Properties predicted by machine learning for real and hypothetical materials (not calculations):

Q: What does ML-HSE06 on a learned potential's paths give for V_Cd migration in CaMg8Cd7O16 (P-1) (ion charge: 2, path: the easiest)?
A: The migration energy barrier is 1.35 eV.

Task: estimate the ML-r²SCAN on a learned potential's paths result for V_O migration in Ba2GeTiO6 (Pnma) (ion charge: -2, path: the easiest).
Answer: migration energy barrier 0.52 eV

Q: What does ML-r²SCAN on a learned potential's paths give for V_Sr migration in Sr3ZrPb2O8 (P2_1/c) (ion charge: 2, path: the easiest)?
A: The migration energy barrier is 1.82 eV.

Q: What does ML-HSE06 on a learned potential's paths give for Vac_Ba migration in Ba3V7As2Se3O30 (Pmm2) (ion charge: 2, path: the easiest)?
A: The migration energy barrier is 1.79 eV.